Output of a DFT surrogate for known or invented materials (not calculations).

crystal	space group	case	method	remark	result
monolayer antimonene on TiSe2	-	-	ML-r2SCAN+rVV10 with HSE06 band edges	this method failed a lab check	electron barrier 1.59 eV
Sr9MnZnCu4 intermetallic	P6_3/mmc, No. 194	-	ML-r2SCAN	-	formation energy 0.01 eV per atom
a-Sc2O3-SiO2-SrO (molar ratio 46:46.7:7.3)	-	-	an ML model of a learned potential	-	density 3.41 g/cm³
rubidium mercury fluoride (RbHgF4)	C2/c, No. 15	-	ML-HSE06	-	electronic permittivity 2.52
bilayer AlBr3	-	-	ML-r2SCAN+rVV10	this method failed a lab check	work of separation 0.166 J/m²
YVN2	P63/mmc	-	ML-r2SCAN	without LO-TO splitting	highest zone-center phonon frequency 659 cm⁻¹
CdSnAsP	I212121	interstitial H, in the growth that favours it most	ML-r2SCAN+rVV10 with HSE06 band edges	further charges may be stable	formation energy with Fermi level in mid gap 1.07 eV
Mg4Sn2O7(NH2)(OH)	Cm, No. 8	(110)-oriented surface	ML-r2SCAN+rVV10	-	surface energy 1.21 J/m²
TiNF	Pmmn, No. 59	-	ML-r2SCAN	-	mean electron effective mass 0.61 electron masses
SrP4O11	P21/c	-	ML-r2SCAN	-	static dielectric constant 5.64
GeS2	P2_1/c, No. 14	Al-on-Ge substitution (AlGe), in the growth limit that most favours this defect	ML-r2SCAN+rVV10 with HSE06 band edges	further charges may be stable	formation energy with Fermi level in mid gap 0.35 eV
ruthenium rhenium niobium oxide (RuReNbO6)	P4_2nm, No. 102	-	ML-r2SCAN and HSE06	-	static dielectric constant 33.0